Surrogate-model predictions.

When the Ge–Co antisite pair in Be2Co7Ge27 (R3) (charge: 0) is calculated with ML-r²SCAN, the formation energy of a close antisite pair is 2.1 eV.